Neural-network predictions for materials that may not exist (not first-principles results)

Crystal, Space group, Method, Remark, Result
Ca3Ni3(AsF4)4, P21/c, ML-r²SCAN+U, -, shear modulus μ 17.3 GPa
Bi₈Ga₂Ta₃Sb₇O₄₀, #12, ML-DFT (r2SCAN), -, effective mass (holes) 3.6 m_e
Sr₃Ba₂O₅, #2, ML-DFT (r2SCAN), -, electron effective mass 0.59 m_e
LaO₄Br, #156, ML-r²SCAN and r²SCAN+rVV10, -, static εr 10.5
BaTaSbO6, P21/m, ML-DFT (r2SCAN), -, effective mass (holes) 3.7 m_e
Ta₀.₇₉Bi₀.₁₃Ti₀.₀₈Ox glass, -, ML-r²SCAN+rVV10, a learned potential made the glass, mass per unit volume 7.53 g cm⁻³
B₀.₇₁Ti₀.₂₉ glass, -, ML-DFT (r2SCAN), a learned potential made the glass; the modulus is about 15% above a fully relaxed glass's, elastic modulus 274 GPa
crystalline W3Ti on amorphous HfO2, -, ML-DFT (r2SCAN), a learned potential made the glass; this method failed a lab check, effective metal work function 3.87 eV